Surrogate-model predictions for known or invented materials

Formula & Symmetry & System & Theory & Result \\
\hline
GePdO4 & No. 63 & at T = 300 K & ML-r2SCAN+U & heat-capacity-weighted anharmonic linewidth-to-frequency ratio in percent 0.78 \\
Ti12Sb6SeS2 & No. 8 & - & ML-r²SCAN & ħω_p (max) 2.39 eV \\